Estimates for ideal, clean interfaces

α-Co2Si(001)/3C-Ag(111) by estimated r2SCAN+rVV10 -> work of separation 2.56 J/m²
hexagonal Ru(10-10)/rhombohedral IrF3(01-12) by estimated r2SCAN+rVV10 (remark: this method failed a lab check: work of separation) -> work of separation 1.85 J/m²
cubic LaSb(100)/NaCl-type TbAs(100) by estimated r2SCAN+rVV10 -> work of separation 0.95 J/m²
CuZn(110)/cubic perovskite-type KTaO3(110) interface by estimated r2SCAN+rVV10 (remark: this method failed a lab check: a work of adhesion's change between two substrates) -> work of separation 0.71 J/m²